Estimated by a model fitted to DFT

CuInSe2 (110)/AlGaAs2 (100) [zincblende (110)]; ML-r2SCAN+rVV10; W_sep: 1.55 J/m2